Neural-network predictions for real and hypothetical materials

ML-r2SCAN+rVV10 run on CuAl2(110)/cubic ZnS(110) interface (remark: this method failed a lab check) finished: work of separation per unit area = 0.88 J m⁻²
ML-r2SCAN+rVV10 run on Pnma Sb2S3(100) on P-31m CaSb2O6(10-11) (remark: this method failed a lab check) finished: work of separation per unit area = 0.52 J m⁻²
ML-r2SCAN+rVV10 run on TaB2(10-11)/BaSnO3(100) interface (remark: this method failed a lab check) finished: work of separation per unit area = 1.90 J m⁻²
ML-r2SCAN+rVV10 run on R-3m TlBiS2(0001) on Fd-3m Ge(111) (remark: this method failed a lab check) finished: work of separation per unit area = 0.63 J m⁻²
ML-r2SCAN+rVV10 run on Cu(110)/ScVO4(100) interface (remark: this method failed a lab check) finished: work of separation per unit area = 0.93 J m⁻²
ML-r2SCAN+rVV10 run on Fm-3m TaC(100) on Pnma Co2Si(001) (remark: this method failed a lab check) finished: work of separation per unit area = 2.91 J m⁻²
ML-r2SCAN+rVV10 run on YMg(110)/cubic LaAlO3(100) interface (remark: this method failed a lab check) finished: work of separation per unit area = 2.14 J m⁻²
ML-r2SCAN+rVV10 run on PdCu3(100)/SnS2(0001) interface (remark: this method failed a lab check) finished: work of separation per unit area = 1.79 J m⁻²
ML-r2SCAN+rVV10 run on Pnma CaTiO3(010) on I4/mmm Bi2O2Se(112) (remark: this method failed a lab check) finished: work of separation per unit area = 1.15 J m⁻²
ML-r2SCAN+rVV10 run on SrO(100)/HgCdO2(11-1) interface, lattice match 2 (remark: this method failed a lab check) finished: work of separation per unit area = 0.69 J m⁻²
ML-r2SCAN+rVV10 run on P213 PdGa(100) on Pnma Sr2Sn(001) (remark: this method failed a lab check) finished: work of separation per unit area = 1.54 J m⁻²
ML-r2SCAN+rVV10 run on P42/mnm IrO2(100) on R-3m KErTe2(10-14) (remark: this method failed a lab check) finished: work of separation per unit area = 1.68 J m⁻²
ML-r2SCAN+rVV10 run on FePt(100)/BaZrO3(110) interface (remark: this method failed a lab check) finished: work of separation per unit area = 1.83 J m⁻²
ML-r2SCAN+rVV10 run on InGaAs2(100) [zincblende (110)]/ZnO(0001)B interface, lattice match 2 (remark: this method failed a lab check) finished: work of separation per unit area = 1.28 J m⁻²
ML-r2SCAN+rVV10 run on CaCN2(01-12)/Si2N2O(010) interface (remark: this method failed a lab check) finished: work of separation per unit area = 1.71 J m⁻²
ML-r2SCAN+rVV10 run on SbI3(0001)/InGaO3(0001) interface (remark: this method failed a lab check) finished: work of separation per unit area = 0.23 J m⁻²
ML-r2SCAN+rVV10 run on FeCo(110)/ZnAl2S4(100) interface (remark: this method failed a lab check) finished: work of separation per unit area = 1.76 J m⁻²
ML-r2SCAN+rVV10 run on InTaO4(110)/PbS(100) interface (remark: this method failed a lab check) finished: work of separation per unit area = 0.71 J m⁻²
ML-r2SCAN+rVV10 run on NdCd(100)/Mg2V2O7(001) interface (remark: this method failed a lab check) finished: work of separation per unit area = 2.82 J m⁻²
ML-r2SCAN+rVV10 run on ε-GaSe(0001)/BaZrO3(100) interface (remark: this method failed a lab check) finished: work of separation per unit area = 0.38 J m⁻²
ML-r2SCAN+rVV10 run on Sc2C(0001)/As2O5(101) interface (remark: this method failed a lab check) finished: work of separation per unit area = 6.18 J m⁻²
ML-r2SCAN+rVV10 run on PtSi(100)/cubic GaN(110) interface (remark: this method failed a lab check) finished: work of separation per unit area = 2.50 J m⁻²
ML-r2SCAN+rVV10 run on Pnma GdAlO3(110) on R-3m Sr2NBr(10-11), fit 2 (remark: this method failed a lab check) finished: work of separation per unit area = 0.94 J m⁻²
ML-r2SCAN+rVV10 run on Y3TaO7(100)/RbNdSe2(0001) interface (remark: this method failed a lab check) finished: work of separation per unit area = 1.05 J m⁻²
ML-r2SCAN+rVV10 run on Na2Te(111)/Cu(111) interface (remark: this method failed a lab check) finished: work of separation per unit area = 0.88 J m⁻²
ML-r2SCAN+rVV10 run on HfSe3(101)/BaS(100) interface, lattice match 2 (remark: this method failed a lab check) finished: work of separation per unit area = 0.37 J m⁻²
ML-r2SCAN+rVV10 run on Li(100)/KH(100) interface (remark: this method failed a lab check) finished: work of separation per unit area = 0.27 J m⁻²
ML-r2SCAN+rVV10 run on CaNb2O4(011)/C-type Pr2O3(110) interface (remark: this method failed a lab check) finished: work of separation per unit area = 1.71 J m⁻²
ML-r2SCAN+rVV10 run on Pd(100)/ErNiSb(110) interface (remark: this method failed a lab check) finished: work of separation per unit area = 3.52 J m⁻²
ML-r2SCAN+rVV10 run on NbGa3(001)/hexagonal CdS(10-10) interface (remark: this method failed a lab check) finished: work of separation per unit area = 1.18 J m⁻²
ML-r2SCAN+rVV10 run on InSb(110)/La2O2S(0001) interface (remark: this method failed a lab check) finished: work of separation per unit area = 0.38 J m⁻²
ML-r2SCAN+rVV10 run on Fm-3m SrTe(100) on P21/m V2O5(001) (remark: this method failed a lab check) finished: work of separation per unit area = 0.68 J m⁻²